Approximate values from a learned model for materials that may not exist:

Calculations on β-Ga2O3/β-Al0.5In0.5GaO3 on β-Al0.25In0.5Ga1.25O3(−201) with an ML model of a dielectric-dependent hybrid + spin-orbit coupling (remark: this method failed a lab check) yield a conduction band offset of β-Al0.5In0.5GaO3 with respect to β-Ga2O3 of 0.3 eV. Calculations on the junction between LaGa0.5Sc0.5O3 and PbTiO3, strained to SrTiO3 (001) with an ML model of a dielectric-dependent hybrid + spin-orbit coupling (remark: this method failed a lab check) yield a conduction band offset of PbTiO3 with respect to LaGa0.5Sc0.5O3 of -3.2 eV.